Estimates for ideal, clean interfaces

ML-estimated r2SCAN+rVV10 gives a monoclinic CaAl₄O₇(100)/rhombohedral B₆O(10-11) stack a work of separation of 2.01 J/m².

ML-estimated r2SCAN+rVV10 predicts that Pnma Ca2Sn(001) on P63/mmc MoTe2(0001) has a work of separation of 0.6 J/m².